These calculated values have been blurred a little, so none is exact.

The approximate r²SCAN number for the energy relative to the main interface site (in place of Si, in the first atomic layer of Si) of C in place of Ge or Si at the interface of Si0.5Ge0.5 on Si(111) (1.95×10¹⁴ per cm²) (remark: the alloy is an ordered stand-in) is about 0.08 eV.
Entry for the fluorine interstitial at the interface between In₀.₂₅Ga₀.₇₅As and the GaAs(001) substrate (1.56×10¹⁴ cm⁻²): approximate r²SCAN energy relative to the main interface site (as an interstitial, in the interface) = about 0.0 eV.
In approximate HSE, the energy relative to the main interface site (in place of As, in the interior of GaAs) associated with Al₀.₅Ga₀.₅As on (001) GaAs with C substitution for As at the interface (1.56×10¹⁴ cm⁻²) is about 0.21 eV.
With exchange and correlation described by approximate r²SCAN, the energy relative to the main interface site (as an interstitial, in the interior of Si) for an interstitial O atom at the Si₀.₅Ge₀.₅-on-Si(111) interface (1.95×10¹⁴ cm⁻²) (remark: the alloy is an ordered stand-in) is about 0.33 eV.
With approximate HSE, the energy relative to the main interface site (in place of Al, in the second atomic layer of In0.5Al0.5As) for Zn substituting for Al or In at the In₀.₅Al₀.₅As/InP(001) interface (1.43×10¹⁴ cm⁻²) is 0.01 eV.
Approximate r²SCAN energy relative to the main interface site (in place of In, in the first atomic layer of InP) for Sn in place of Al or In at the interface of In0.5Al0.5As on InP(001) (1.43×10¹⁴ per cm²): about 0.06 eV.
[approximate HSE] The energy relative to the main interface site (in place of In, in the second atomic layer of In0.25Ga0.75N) for Sn substituting for Ga or In at the In₀.₂₅Ga₀.₇₅N/GaN(0001) interface (2.85×10¹⁴ cm⁻²) is 0.0 eV.
